Task: estimate the ML-r²SCAN+rVV10 on a learned potential's paths result for Pb vacancy hopping in trigonal Pb2Hf5N4 (P-3m1, trigonal) (path: the easiest).
Answer: diffusion energy barrier 0.9 eV

Q: What does ML-r2SCAN give for a dilute P solute in face-centered cubic Zn?
A: The ΔH_sol (elemental solute reference) is 0.8 eV.

Task: estimate the ML-r²SCAN+rVV10 result for ZrO2-SrO-Ta2O5 glass (molar ratio 85.9:9.4:4.7) (remark: a learned potential made the glass).
Answer: density (d) 5.7 g/cc

Q: What does ML-r²SCAN+rVV10 give for the (010) surface of Y2S3 (Fddd)?
A: The E_vac − E_VBM is 5.6 eV.